{"formula": "monoclinic LiAg3Te2 (lithium silver telluride)", "sg": "P2_1/c, monoclinic", "case": "silver-on-tellurium antisite defect, at the chemical potential limit most favorable to the defect", "xc": "ML-r²SCAN with HSE06 band edges", "remark": "further charges may be stable", "formation energy with Fermi level in mid gap [eV]": 1.29}
{"formula": "BaTeS3", "sg": "Pnma", "case": "La on Ba's site, in the growth that favours it most", "xc": "ML-r²SCAN+rVV10 with HSE06 band edges", "remark": "further charges may be stable", "formation energy with Fermi level in mid gap [eV]": 0.71}
{"formula": "monoclinic Mg2Si2AsP3", "sg": "C2, monoclinic", "case": "hydrogen interstitial, at the chemical potential limit most favorable to the defect", "xc": "ML-r²SCAN with HSE06 band edges", "remark": "further charges may be stable", "formation energy with Fermi level in mid gap [eV]": 1.37}
{"formula": "orthorhombic HfO2 (hafnia)", "sg": "Pbca, orthorhombic", "case": "scandium-on-hafnium substitution, at the chemical potential limit most favorable to the defect", "xc": "ML-r²SCAN with HSE06 band edges", "remark": "further charges may be stable", "formation energy with Fermi level in mid gap [eV]": -0.18}
{"formula": "monoclinic Ba5SnTe6 (barium tin telluride)", "sg": "C2/m, monoclinic", "case": "potassium-on-barium substitution, at the chemical potential limit most favorable to the defect", "xc": "ML-r²SCAN+rVV10 with HSE06 band edges", "remark": "further charges may be stable", "formation energy with Fermi level in mid gap [eV]": -0.14}
{"formula": "cubic Zn3HgS4 (zinc mercury sulfide)", "sg": "P-43m, cubic", "case": "zinc interstitial, at the chemical potential limit most favorable to the defect", "xc": "ML-r²SCAN with HSE06 band edges", "remark": "further charges may be stable", "formation energy with Fermi level in mid gap [eV]": 2.03}
{"formula": "tetragonal MgCdZn2Se4 (magnesium cadmium zinc selenide)", "sg": "I-42m, tetragonal", "case": "oxygen-on-selenium substitution, at the chemical potential limit most favorable to the defect", "xc": "ML-r²SCAN+rVV10 with HSE06 band edges", "remark": "further charges may be stable", "formation energy with Fermi level in mid gap [eV]": 1.71}
{"formula": "orthorhombic Cu2HgGeS4", "sg": "Pmn2_1, orthorhombic", "case": "hydrogen interstitial", "xc": "an ML model of the study of a defect (r²SCAN, against HSE06's band edges)", "remark": "further charges may be stable", "defect's formation energy in mid-gap, under the growth that favours it [eV]": 1.38}
{"formula": "Sr3Be2Ge2N6", "sg": "C2/c", "case": "interstitial H, in the growth that favours it most", "xc": "ML-r²SCAN with HSE06 band edges", "remark": "further charges may be stable", "formation energy with Fermi level in mid gap [eV]": 0.90}
{"formula": "orthorhombic BaCu6Ge2S8", "sg": "Pbcm, orthorhombic", "case": "antimony-on-germanium substitution, at the chemical potential limit most favorable to the defect", "xc": "ML-r²SCAN with HSE06 band edges", "remark": "further charges may be stable", "formation energy with Fermi level in mid gap [eV]": 1.09}
{"formula": "orthorhombic RuIrTaSe6 (ruthenium iridium tantalum selenide)", "sg": "Pmn2_1, orthorhombic", "case": "bromine-on-selenium substitution, at the chemical potential limit most favorable to the defect", "xc": "ML-r²SCAN+rVV10 with HSE06 band edges", "remark": "further charges may be stable", "formation energy with Fermi level in mid gap [eV]": 1.00}
{"formula": "NaCaSiO3(OH)", "sg": "P21", "case": "I on O's site, in the growth that favours it most", "xc": "ML-r²SCAN with HSE06 band edges", "remark": "further charges may be stable", "formation energy with Fermi level in mid gap [eV]": 4.02}
{"formula": "rhombohedral Ca3Y2Sb4 (calcium yttrium antimonide)", "sg": "R3, rhombohedral", "case": "antimony interstitial, at the chemical potential limit most favorable to the defect", "xc": "ML-r²SCAN with HSE06 band edges", "remark": "further charges may be stable", "formation energy with Fermi level in mid gap [eV]": 1.71}
{"formula": "Cu6P4S9", "sg": "P1", "case": "S vacancy, in the growth that favours it most", "xc": "ML-r²SCAN with HSE06 band edges", "remark": "further charges may be stable", "formation energy with Fermi level in mid gap [eV]": 1.01}
{"formula": "monoclinic BaCd2(SbO4)2", "sg": "P2_1/c, monoclinic", "case": "lithium-on-cadmium substitution, at the chemical potential limit most favorable to the defect", "xc": "ML-r²SCAN with HSE06 band edges", "remark": "further charges may be stable", "formation energy with Fermi level in mid gap [eV]": 1.44}
{"formula": "MgZn7Se8", "sg": "F-43m", "case": "N on Se's site, in the growth that favours it most", "xc": "ML-r²SCAN with HSE06 band edges", "remark": "further charges may be stable", "formation energy with Fermi level in mid gap [eV]": 1.63}